Machine-learning estimates, not calculations

When a ScSi (001)/Ni₃S₂ (101̄1) stack is calculated with ML-estimated r2SCAN+rVV10, the work of separation is 2.14 J/m².
We ran ML-estimated r2SCAN+rVV10 on a Ta₃N₅ (001)/BiGaO₃ (100) stack and found that its work of separation is 2.04 J/m².
We ran ML-estimated r2SCAN+rVV10 on a Cu (111)/YGe (111) stack and found that its work of separation is 2.35 J/m².
We ran ML-estimated r2SCAN+rVV10 on a Ce (001)/SiC (112̄0) (4H type) stack (remark: this method failed its lab check) and found that its work of separation is 3.23 J/m².